{"formula": "K3Rb3NaLiF8", "sg": "P1", "xc": "ML-r²SCAN", "formation energy [eV atom⁻¹]": -2.91}
{"formula": "Zn3Rh2SnO8", "sg": "C2/m", "case": "O migration by the vacancy mechanism, charge: -2, path: the easiest", "xc": "ML-HSE06 on a learned potential's paths", "migration energy ΔEm [eV]": 1.43}
{"formula": "Na3TaO4", "sg": "C2", "case": "Ta-site W", "xc": "ML-HSE06", "remark": "further charges may be stable", "ε(0/1-) − Ev [eV]": 5.12}
{"formula": "Rh2GeAs", "sg": "Pmn21", "case": "(100) facet", "xc": "ML-RPBE", "E_ads(N) from RPBE [eV]": 1.26}